Surrogate-model predictions

monoclinic ZrO2 in P21/c, Sr on Zr's site next to interstitial N by surrogate HSE06 hybrid DFT => binding energy of the complex (Fermi level in the middle of the gap, energy released on pairing) 0.96 eV
wurtzite AlN in P6$_3$mc, nitrogen divacancy (Va$_{N}$–Va$_{N}$) by ML-estimated HSE06 hybrid DFT => binding energy of the complex (Va$_{N}$′ + Va$_{N}$′ -> (Va$_{N}$–Va$_{N}$)′′, energy released on pairing) 0.97 eV
α-Al2O3 in R-3c, interstitial Mn next to interstitial N by ML-predicted HSE06 hybrid DFT => binding energy of the complex (Mn$_{i}^{••••}$ + N$_{i}^{••}$ -> (Mn$_{i}$–N$_{i}$)$^{••••••}$, energy released on pairing) -2.13 eV
ordered Hf$_{0.5}$Zr$_{0.5}$O$_2$ in Pc, tantalum–beryllium complex (Ta$_{Hf}$–Be$_{Zr}$), alloy with ordered site occupancy by estimated HSE06 hybrid DFT => binding energy of the complex (Be$_{Zr}^{•}$ + Ta$_{Hf}^{•}$ -> (Be$_{Zr}$–Ta$_{Hf}$)$^{••}$, energy released on pairing) 0.26 eV
alpha-quartz SiO$_2$, vacancy–silicon complex (Va$_{O}$–Si$_{O}$) by surrogate HSE06 hybrid DFT => binding energy of the complex (Si$_{O}^{×}$ + Va$_{O}^{×}$ -> (Si$_{O}$–Va$_{O}$)$^{×}$, energy released on pairing) 1.37 eV
diamond cubic Si, platinum–germanium complex (Pt$_{Si}$–Ge$_{Si}$) by ML-HSE06 hybrid DFT => binding energy of the complex (Ge$_{Si}^{×}$ + Pt$_{Si}^{••}$ -> (Ge$_{Si}$–Pt$_{Si}$)$^{••}$, energy released on pairing) 0.01 eV
m-HfO$_2$, tin–nitrogen complex (Sn$_{Hf}$–N$_{O}$) by surrogate HSE06 hybrid DFT => binding energy of the complex (neutral pair from neutral constituents, energy released on pairing) 0.31 eV
β-Si$_3$N$_4$, tellurium–silicon complex (Te$_{N}$–Si$_{N}$) by ML-predicted HSE06 hybrid DFT => binding energy of the complex (Fermi level at the conduction band minimum, energy released on pairing) 0.51 eV
hexagonal La$_2$O$_3$ in P$\bar{3}$m1, yttrium–copper complex (Y$_{La}$–Cu$_{La}$) by estimated HSE06 hybrid DFT => binding energy of the complex (neutral pair from neutral constituents, energy released on pairing) 0.28 eV
4H-SiC in P63mc, Br on Si's site next to O on C's site by estimated HSE06 hybrid DFT => binding energy of the complex (Br$_{Si}^{×}$ + O$_{C}^{×}$ -> (Br$_{Si}$–O$_{C}$)$^{×}$, energy released on pairing) 2.91 eV
β-Ga$_2$O$_3$ in C2/m, nitrogen–lithium complex (N$_{i}$–Li$_{Ga}$) by ML-predicted HSE06 hybrid DFT => binding energy of the complex (Li$_{Ga}^{•}$ + N$_{i}^{••}$ -> (Li$_{Ga}$–N$_{i}$)$^{•••}$, energy released on pairing) 1.81 eV
rutile SnO$_2$ in P4$_2$/mnm, magnesium–lithium complex (Mg$_{Sn}$–Li$_{Sn}$) by ML-predicted HSE06 hybrid DFT => binding energy of the complex (neutral pair from neutral constituents, energy released on pairing) 1.86 eV
wurtzite GaN, scandium–calcium complex (Sc$_{Ga}$–Ca$_{Ga}$) by surrogate HSE06 hybrid DFT => binding energy of the complex (Ca$_{Ga}^{×}$ + Sc$_{Ga}^{×}$ -> (Ca$_{Ga}$–Sc$_{Ga}$)$^{×}$, energy released on pairing) 0.03 eV
HfSiO4 in I41/amd, Al on Si's site next to Nb on Hf's site by ML-predicted HSE06 hybrid DFT => binding energy of the complex (Al$_{Si}$′ + Nb$_{Hf}^{×}$ -> (Al$_{Si}$–Nb$_{Hf}$)′, energy released on pairing) 0.14 eV
rutile GeO$_2$ in P4$_2$/mnm, magnesium–gallium complex (Mg$_{Ge}$–Ga$_{Ge}$) by ML-HSE06 hybrid DFT => binding energy of the complex (Ga$_{Ge}$′ + Mg$_{Ge}$′′ -> (Ga$_{Ge}$–Mg$_{Ge}$)′′′, energy released on pairing) -0.84 eV